Learned estimates of DFT results for real and hypothetical materials:

formula  space group  theory  E_surf [J/m^2]
ZnSbSe(001)  Pmn2_1, orthorhombic  ML-r²SCAN+rVV10  0.40
HgRhGd2(100)  P4/mmm, tetragonal  ML-r²SCAN+rVV10  1.34
Pt5RuHf2(101)  Pbam, orthorhombic  ML-r2SCAN  2.48
TcIn3N4(010)  Pmn2_1, orthorhombic  ML-r2SCAN  0.84
InZn4Cd11PSe15(11-1)  Cm, monoclinic  ML-r2SCAN  0.38
WZnF6(11-26)  R-3, rhombohedral  ML-r2SCAN  0.46
Co2NiSrO6(101)  Cmcm, orthorhombic  ML-r²SCAN+U  1.25
Mn3CoN4(001)  I-42m, tetragonal  ML-r2SCAN  1.41